According to ML-r2SCAN, NbS (P1) has a density of 6.1 g/cm³. According to ML-r2SCAN+rVV10, Nb3SeO3 (P2_1/m, #11) has a density of 6.8 g/cm³.